| crystal | theory | remark | electron barrier [eV] |
|---|---|---|---|
| cubic Cu₃Au(111) contact to trigonal BaMg₂Bi₂(101̄1), coincidence cell 4 | ML-r2SCAN+rVV10 with HSE06 band edges | this method failed a lab check | 0.4 |
| B2 NdZn(100) contact to orthorhombic Ba₂ZnBi₂(010) | ML-r2SCAN+rVV10 with HSE06 band edges | this method failed a lab check; 4f levels left out | 0.1 |
| Fd-3m YIr2(110) on P63mc CdS(11-20) | ML-r2SCAN+rVV10 with HSE06 band edges | this method failed a lab check | 0.1 |
| P6/mmm VB2(10-11) on R-3m ZnCl2(0001) | ML-r2SCAN+rVV10 with HSE06 band edges | this method failed a lab check | 1.0 |
| trigonal Ti₃O(0001) contact to hexagonal gallium(II) sulfide (0001) | ML-r2SCAN+rVV10 with HSE06 band edges | this method failed a lab check | 1.4 |
| cubic cobalt monosilicide (110) contact to trigonal SrMg₂Bi₂(0001) | ML-r2SCAN+rVV10 with HSE06 band edges | this method failed a lab check | 0.6 |
| orthorhombic Cu₂SnTe₃(010) contact to cubic strontium titanate (100) | ML-r2SCAN+rVV10 with HSE06 band edges | this method failed a lab check | 0.8 |
| tetragonal diplatinum silicide (100) contact to orthorhombic perovskite yttrium scandate (110) | ML-r2SCAN+rVV10 with HSE06 band edges | this method failed a lab check | 3.3 |
| Pm-3n V3Sb(100) on Cmce P(010) | ML-r2SCAN+rVV10 with HSE06 band edges | this method failed a lab check | 0.4 |
| 3C-Ag(110) contact to monoclinic indium germanate (110) | ML-r2SCAN+rVV10 with HSE06 band edges | this method failed a lab check | 0.3 |
| hexagonal PtSn(101̄0) contact to orthorhombic Sr₂SnS₄(010) | ML-r2SCAN+rVV10 with HSE06 band edges | this method failed a lab check | 1.5 |
| P6/mmm VB2(10-11) on Fm-3m LiH(100) | ML-r2SCAN+rVV10 with HSE06 band edges | this method failed a lab check | 1.5 |